crystal; method; remark; ideal work of separation (W_sep) [J/m^2]
film of face-centered cubic Rh (111) on tetragonal MnPd (110); ML-r2SCAN+rVV10; this method failed a lab check; 4.15
film of hexagonal Be (10-10) on rhombohedral Bi2Te3 (0001); ML-r2SCAN+rVV10; this method failed a lab check; 0.61